# A fitted model's guesses for real and hypothetical materials (not simulated directly)

When tetragonal RuMgLaSrO₆ (I4̄, no. 82) is calculated with ML-DFT-HSE06, the high-frequency dielectric constant is 4.95.

When orthorhombic CsAsHAuO₄F₂ (C222₁, no. 20) is calculated with ML-DFT-HSE06, the high-frequency dielectric constant is 2.66.